Machine-learning estimates for materials that may not exist (not first-principles results)

Ba2CaAlO4F (space group Fmmm, orthorhombic) was studied in ML-DD-RSH-CAM with spin-orbit coupling, where its predicted band gap Eg equals 7.6 eV. Al2Te3 (space group P21/c) was studied in ML-r2SCAN+rVV10, where its average LTC at 300 K excluding isotope scattering, from r2SCAN Boltzmann transport calculations equals 1.6 W/m·K. ML h-BN/Bi(01-12) was studied in ML-r2SCAN+rVV10 with HSE06 band edges (remark: this method failed a lab check), where its ΦBn equals 2.9 eV. Within ML-DFT (r2SCAN), LaPtAgZn2 (space group P4/nmm, tetragonal) is found to have a predicted band gap Eg of 0.0 eV. Ba6YSc(AlO3)6 (space group P4/nmm, tetragonal) was studied in ML-DFT (r2SCAN), where its bulk modulus K equals 123 GPa. Ge3As2Se3 (space group P4/mmm, tetragonal) was studied in ML-r2SCAN+rVV10, where its bulk modulus K equals 62 GPa. Within ML-DFT (r2SCAN), CaGdSc4Ge6 (space group P4/mmm, tetragonal) is found to have a predicted band gap Eg of 0.0 eV. Within ML-DFT (r2SCAN), the (101) facet of Rh4PSn3 (space group Pm, monoclinic) is found to have a surface energy γ of 1.3 J/m2. The (201) facet of Zr2Ga2In (space group P4/mbm, tetragonal) was studied in ML-DFT (r2SCAN), where its work function φ equals 4.3 eV. amorphous Er0.7Al0.3O0.91N0.39 on 4H-SiC was studied in ML-r2SCAN with hybrid band edges (remark: a learned potential made the glass; this method failed a lab check; 4f levels left out), where its conduction band offset (Er0.7Al0.3O0.91N0.39 relative to 4H-SiC) equals 0.0 eV. InGa7P8 (space group F-43m) was studied in ML-DFT (r2SCAN), where its average LTC at 300 K excluding isotope scattering, from r2SCAN Boltzmann transport calculations equals 61 W/m·K. Cs2Tm2Te3S (space group P3m1, trigonal) was studied in ML-r2SCAN+rVV10, where its CBM effective mass equals 0.5 m₀. A dilute S solute in aluminum (space group Fm-3m, cubic) was studied in ML-DFT (r2SCAN), where its solution energy referenced to the solute's elemental chemical potential equals 0.8 eV. NaMgVCl6 (space group P-31c) was studied in ML-hybrid DFT (HSE06), where its predicted band gap Eg equals 2.9 eV. Within ML-r2SCAN+rVV10, Fm-3m Rh(111) on P63/mmc Cd(0001) (remark: this method failed a lab check) is found to have a work of separation of 2.8 J/m2. Within ML-DFT (r2SCAN), YSc5N6 (space group P2_1/c, monoclinic) (temperature: 300) is found to have an average LTC at 300 K excluding isotope scattering, from r2SCAN Boltzmann transport calculations of 12 W/m·K. The (12-32) facet of Mo6Ru3PtN2 (space group R32, rhombohedral) was studied in an ML model of the study of adsorption in HSE06 (starting from r2SCAN's structures), where its E_ads of H2O (HSE06) equals -0.8 eV. Within ML-hybrid DFT (HSE06), melt-quenched amorphous Se62Te22Sb16 (remark: a learned potential made the glass) is found to have a predicted E_gap (excl. tail states) of 1.4 eV. Within ML-r2SCAN+rVV10, melt-quenched amorphous Ge56Se20Te17Sb7 (remark: a learned potential made the glass) is found to have a ΔE_form of 0.0 eV per atom. Within ML-DFT (r2SCAN), Cs2Pb2Pd2O7 (space group P-3m1, trigonal) is found to have an electronic contribution to the dielectric constant from r2SCAN of 4.3. P21/c XeF3(10-1) on I4/mmm Ba4Sb2O(001) was studied in ML-r2SCAN+rVV10 (remark: this method failed a lab check), where its work of separation equals 2.6 J/m2. Within ML-DFT (r2SCAN), the (010) facet of Sb2MoS6 (space group Pca2_1, orthorhombic) is found to have an ionization potential (IP) of 5.9 eV. Within ML-DFT (r2SCAN), Ba in Pd at 750 K is found to have a segregation free energy at grain boundaries (ΔF_seg) of -1.4 eV. ML phosphorene/Tl(0001) was studied in ML-r2SCAN+rVV10, where its unrelaxed work of separation W_sep equals 0.5 J/m2.